Estimates from a network trained on simulations for possibly hypothetical materials (not calculations).

## triclinic C10H10Cl2N2OS [P-1]
ML-r2SCAN+rVV10 results
hole mass: 9.1 m_e

## amorphous Si–Al–O–N (41 at.% Si, 1.7 at.% Al, 2.9 at.% O and 54.4 at.% N)
ML-r2SCAN+rVV10 results
remark: a learned potential made the glass
density: 3.04 g/cm³